Estimated by a model fitted to DFT

Cr₂AlC(0001) grown on SrSn(010) was studied in ML-predicted r²SCAN+rVV10, where its work of separation (WoS) equals 1.8 J/m². Ta₂AlC(0001) grown on WC(112̄0) was studied in ML-predicted r²SCAN+rVV10, where its work of separation (WoS) equals 5.2 J/m².